formula  method  remark  Schottky barrier Φ$_n$ [eV]
Pm-3m ScPd3(100) on P-43m Cu3TaSe4(100)  ML-r2SCAN+rVV10 with HSE06 band edges  this method failed a lab check  0.9